Estimates, from a fitted model

For each compound: ML-estimated highest optical phonon frequency [cm⁻¹]; ML-estimated room-temperature thermal conductivity [W/(m K)]; ML-estimated melting point [K]
NdAl(AsO3)2 842, 2.32, 1300
BiPrO3 586, 1.27, 1700
La0.37Gd0.63 117, 6.8, 1300
B3CdGeP5 711, 23.0, 1500
Sn2Nd2S7 346, 1.06, 1400
Cu2MoO4 880, 1.43, 1100
Sr2Ba4Si7O20 1078, 1.56, 1800
Sc3Lu2O7 689, 4.79, 2500
ScNa3S3 347, 2.74, 1300
KAlSe2 406, 1.59, 1100
Zr6Mn3As2H26N8S6 2128, 2.70, 890
In3BiP4O12 1142, 2.26, 1100
PbC2O3 [Cmcm, No. 63] 1655, 1.80, 780
La0.27Ba0.73TiO3 [Pm-3m, No. 221] 716, 2.56, 2000
Ba2ZnTeO6 717, 3.11, 1800
Zr0.7Ce0.3O2 713, 4.37, 2300
GaSrGeH 1143, 4.12, 980
Cr1.4Ga0.6O3 715, 7.1, 2300
Tm1.11Mn0.89O3 672, 3.31, 2100
H3C7Br2N3ClF2 3040, 1.90, 460
FeLaS3 361, 1.58, 1500
Al0.045Cr0.005Fe2.85O4 651, 8.7, 1700
TiLaAsO6 853, 3.47, 1700
O3Rb4 537, 1.15, 850
LuSbCl4 300, 1.04, 730
RbTaSi3O9 1165, 2.42, 1700
GaPrSi 354, 3.57, 1600
Ga4Mn3Sr6Te3S24 440, 0.85, 1100
V2PbS6 460, 1.73, 1100
BaRb4Pb2Br2O4 509, 0.68, 1000
RuCaCd2O6 701, 2.41, 1500